CrCuO8Se2 datasheet
ML-estimated Debye temperature (typ.): 600 kelvins